| Crystal | Theory | Remark | Formation energy [eV per atom] |
|---|---|---|---|
| glassy Sn0.74In0.13Zn0.13O1.8 | ML-r2SCAN+rVV10 | a learned potential made the glass | -1.73 |
| melt-quenched amorphous Fe0.68Y0.14Ta0.13Ti0.05 | ML-r2SCAN | a learned potential made the glass | 0.14 |
| glassy Ga0.81Al0.12Sn0.07O1.53 | ML-r2SCAN+rVV10 | a learned potential made the glass | -2.12 |
| amorphous Ni66Co24Y10 | ML-r2SCAN | a learned potential made the glass | -0.01 |
| amorphous Mo61Lu31La8 oxide | ML-r2SCAN+rVV10 | a learned potential made the glass | -2.82 |
| glassy Al0.32Mg0.3Ga0.2Sn0.18O1.44 | ML-r2SCAN+rVV10 | a learned potential made the glass | -2.57 |
| amorphous Si94Nb6 oxynitride with 31% N | ML-r2SCAN+rVV10 | a learned potential made the glass | -2.26 |
| glassy Ge0.33As0.39Te0.21S0.07 | ML-r2SCAN+rVV10 | a learned potential made the glass | 0.07 |
| amorphous Sn67As28Ge5 oxide | ML-r2SCAN+rVV10 | a learned potential made the glass | -1.67 |
| glassy Al0.26Te0.27Se0.47 | ML-r2SCAN+rVV10 | a learned potential made the glass | -0.46 |
| amorphous Hf61B39 | ML-r2SCAN | a learned potential made the glass | -0.34 |
| glassy Sn0.44In0.29Mg0.27O1.585 | ML-r2SCAN+rVV10 | a learned potential made the glass | -2.01 |